## Cs2Al2PoAt6Cl8 (P21), (10-1) surface
ML-r2SCAN+rVV10 results
estimated band gap at the surface: 1.1 eV